At the ML-PBE0 level, Ca3B2O6 (P6) shows an estimated band gap of 7.1 eV.